# Properties predicted by machine learning for possibly hypothetical materials (not calculations)

Task: estimate the ML-r²SCAN result for B16GaMn7 (Imm2, #44).
Answer: bulk modulus 225 GPa

Task: estimate the ML-r²SCAN+rVV10 result for Rh2SeSi2 (P-1, #2).
Answer: bulk modulus 147 GPa

Q: What does ML-r²SCAN+U give for Ca3MgNiO9 (P212121, #19)?
A: The bulk modulus is 110 GPa.

Task: estimate the ML-r²SCAN+rVV10 result for Cs2HgMoPbTe2 (Cmcm, #63).
Answer: bulk modulus 19.6 GPa

Task: estimate the ML-r²SCAN+D4 result for Ge2O (P-1, #2).
Answer: bulk modulus 48.4 GPa

Task: estimate the ML-r²SCAN result for BaGePtSn2 (I4mm, #107).
Answer: bulk modulus 72 GPa

Task: estimate the ML-r²SCAN result for CoHf6Sb2 (P-62m, #189).
Answer: bulk modulus 135 GPa

Q: What does ML-r²SCAN give for CaNi40Pd16Y7 (P1, #1)?
A: The bulk modulus is 160 GPa.